{"compound": "Al8SbAs7", "space_group": "F-43m", "system": "Si on Al's site", "method": "ML-r²SCAN with HSE06 band edges", "remark": "further charges may be stable", "(+/0) charge transition level above the VBM [eV]": 1.6}
{"compound": "ordered In₀.₀₆₂₅Ga₀.₉₃₇₅N", "space_group": "I4̄3m", "system": "Si substitutional on Ga", "method": "ML-HSE", "remark": "further charges may be stable", "(+/0) charge transition level above the VBM [eV]": 2.8}
{"compound": "lutetium niobate", "space_group": "P2/c", "system": "interstitial Cu", "method": "ML-DD-RSH-CAM", "remark": "further charges may be stable", "(+/0) charge transition level above the VBM [eV]": 4.9}
{"compound": "t-zirconium dioxide", "system": "Nb substitutional on Zr", "method": "ML-r²SCAN with HSE06 band edges", "remark": "further charges may be stable", "(+/0) charge transition level above the VBM [eV]": 4.0}
{"compound": "BaRbAsS₄", "space_group": "P2₁/m", "system": "Ba antisite on the Rb site", "method": "ML-HSE", "remark": "further charges may be stable", "(+/0) charge transition level above the VBM [eV]": 2.4}
{"compound": "aluminum nitride", "space_group": "P6₃mc", "system": "N antisite on the Al site", "method": "ML-DD-RSH-CAM", "remark": "further charges may be stable", "(+/0) charge transition level above the VBM [eV]": 2.9}
{"compound": "Ag2GaAlTe4", "space_group": "I-4", "system": "Sr on Ag's site", "method": "ML-r²SCAN+rVV10 with HSE06 band edges", "remark": "further charges may be stable", "(+/0) charge transition level above the VBM [eV]": 1.6}
{"compound": "Ag4GeO4", "space_group": "P42/n", "system": "Br on O's site", "method": "ML-HSE", "remark": "further charges may be stable", "(+/0) charge transition level above the VBM [eV]": 1.4}
{"compound": "pyrite-type magnesium peroxide", "system": "Cl substitutional on O", "method": "ML-r²SCAN with HSE06 band edges", "remark": "further charges may be stable", "(+/0) charge transition level above the VBM [eV]": 2.1}
{"compound": "Be₃Zn₂Te₅", "space_group": "C2", "system": "Be antisite on the Zn site", "method": "ML-r²SCAN with HSE06 band edges", "remark": "further charges may be stable", "(+/0) charge transition level above the VBM [eV]": 0.0}
{"compound": "Cd₃SeS₂", "space_group": "Fdd2", "system": "Se antisite on the Cd site", "method": "ML-HSE", "remark": "further charges may be stable", "(+/0) charge transition level above the VBM [eV]": 0.7}
{"compound": "Th₂ZrCa₃O₉", "space_group": "P2₁/c", "system": "O monovacancy", "method": "ML-r²SCAN with HSE06 band edges", "remark": "further charges may be stable", "(+/0) charge transition level above the VBM [eV]": 4.5}